Machine-learning estimates, not calculations

Q: What does ML-predicted r2SCAN+rVV10 give for a marcasite-type NiSb2(101)/face-centered cubic Rh(111) stack?
A: The separation work is 2.75 J/m².

Task: estimate the ML-predicted r2SCAN+rVV10 result for a cubic FeRh(100)/cubic V3Ge(100) stack.
Answer: separation work 4.36 J/m²